| Formula | Space group | Case | Theory | Remark | Result |
|---|---|---|---|---|---|
| monoclinic NaLaGeSe4 | C2, no. 5 | - | ML-DFT (r2SCAN) | - | r2SCAN electronic dielectric constant 6.04 |
| VO2 | C2/m | - | ML-hybrid DFT (HSE06) | - | ion-clamped dielectric constant 5.86 |
| olivine-type Mg2GeSe4 | - | chromium substituting for germanium | ML-DD-RSH-CAM | further charges may be stable | E(0/+) - E_VBM 0.21 eV |
| LaNi3 on O-terminated diamond(110) | - | - | ML-DFT (r2SCAN) | - | specific interface energy γi -1.78 J/m^2 |
| FeCrN2 | I-42d | (100) surface | ML-DFT (r2SCAN) | - | γ_surf 1.85 J/m^2 |
| a-TiHfON (29 at.% Ti, 6.4 at.% Hf, 52.3 at.% O and 12.3 at.% N) | - | - | ML-r2SCAN+rVV10 | a learned potential made the glass | formation energy per atom -3.03 eV atom⁻¹ |
| monolayer GeS on Zr(0001) | - | - | ML-r2SCAN+rVV10 with HSE06 band edges | this method failed a lab check | n-type barrier height 1.31 eV |
| orthorhombic WRuC2 | Pmm2, no. 25 | (103) face | ML-DFT (r2SCAN) | - | γ_surf 3.46 J/m^2 |
| monoclinic Y4Se5S | C2/m, no. 12 | - | ML-r2SCAN+rVV10 | - | enthalpy of formation -2.15 eV atom⁻¹ |
| triclinic RbYSnCl6 | P-1, no. 2 | - | ML-r2SCAN+rVV10 | - | hole effective mass mh* 5.3 m0 |
| C10H10O4 | P21/c | (10-2) surface, from the bulk band edges | ML-hybrid DFT (HSE06) | - | ionization potential (IP) 6.30 eV |
| rhombohedral YNb3(VO4)6 | R3, no. 146 | - | ML-DFT (r2SCAN) | - | hole effective mass mh* 8.9 m0 |